crystal & space group & functional & compression modulus [GPa] \\
\hline
Ca7In2O10 & P-1 & ML-r2SCAN meta-GGA & 119 \\
Ti2MnNi2AsP5 & P4mm, #99 & ML-r2SCAN meta-GGA & 140 \\
intermetallic CaAgZnGa2 & I-4m2, #119 & ML-r2SCAN meta-GGA & 67 \\
Lu2MoO6 & C2/c & ML-r2SCAN meta-GGA & 134 \\